Surrogate-model predictions

crystal & method & remark & work of separation [J/m²] \\
\hline
TiAl(101) on W5Si3(101) (W5Si3 structure) & ML-r²SCAN+rVV10 & this method has passed no lab check, and failed one on pairs that react & 4.03 \\
film of orthorhombic WP2(010) on orthorhombic Ca2Sn(001) & ML-r²SCAN+rVV10 & this method failed a lab check: work of separation & 1.56 \\
film of monoclinic TaTe2(20-1) on cubic Fe4N(100) & ML-r²SCAN+rVV10 & - & 1.68 \\
film of trigonal Sc2C(0001) on tetragonal IrO2(100) & ML-r²SCAN+rVV10 & - & 5.73 \\